- In0.75Ga0.25As0.875Sb0.125/In0.375Al0.625As0.75P0.25 on GaSb(001): ML-HSE06 with spin–orbit coupling (remark: this method failed a lab check) CBM of the second layer relative to the first layer 0.85 eV